Estimates, from a fitted model

Columns: ML-estimated fundamental band gap [electron volts]; ML-estimated formation enthalpy per atom [eV/atom]; ML-estimated shear modulus G [GPa]; ML-estimated Debye temperature Θ_D [K]
Zr<sub>2</sub>O(VO<sub>4</sub>)<sub>2</sub> | 3.23 -3.03 44.5 445
EuCr<sub>0.92</sub>S<sub>0.08</sub>O<sub>4</sub> | 1.53 -2.66 39.0 367
Sr2.7La1.2Ta0.94Nb0.06O7.31 | 4.51 -3.40 58 381
RbTm<sub>2</sub>CuSe<sub>4</sub> | 1.68 -1.69 26.9 219
Al<sub>2.1</sub>Ga<sub>0.9</sub>Si<sub>0.0003</sub>N<sub>3</sub> | 5.01 -1.37 124 812
Dy3.2Er0.8GaSbS9 | 2.07 -1.72 32.6 275
BaTi<sub>0.9</sub>Hf<sub>0.1</sub>O<sub>3</sub> | 3.26 -3.47 73 411
Zn0.29Mn0.71Ga2Se4 | 2.47 -0.79 21.9 236
LiZn<sub>0.98</sub>Cd<sub>0.02</sub>PS<sub>4</sub> | 3.32 -0.83 17.3 302
MgCdGe<sub>2</sub>As<sub>4</sub> | 1.12 -0.23 28.5 272
SrBr<sub>1.6</sub>Cl<sub>0.4</sub> | 6.42 -2.58 12.8 187
Sr<sub>3</sub>Si(SbSe<sub>4</sub>)<sub>2</sub> | 1.35 -1.17 17.2 198
NaGaSe<sub>2</sub> | 2.93 -1.02 14.1 207
GdCO<sub>3</sub> | 5.18 -2.73 48.0 411
Li<sub>0.5</sub>Zn<sub>0.5</sub>Ge<sub>1.4</sub>Ga<sub>0.6</sub>N<sub>3</sub> | 3.38 -0.51 91 596
NaLu(AsS<sub>3</sub>)<sub>2</sub> | 2.23 -0.86 16.4 228